# Predictions of a model fitted to DFT for known or invented materials

ML-r2SCAN run on monoclinic C4H7KO6 (Cc, no. 9) finished: effective mass of a hole (m*_h) = 12.8 m₀
ML-r2SCAN+rVV10 run on rhombohedral Ce1 La1 O1 S2 (R-3m, no. 166) finished: predicted energy gap = 0.41 eV
ML-r2SCAN run on AlSb(110) contacted by AuIn2 finished: interfacial energy per unit area (γ_int) = 0.59 J m-2
ML-PBE0 run on cubic nickel fluoride (Fm-3m, no. 225) finished: high-frequency dielectric constant = 2.50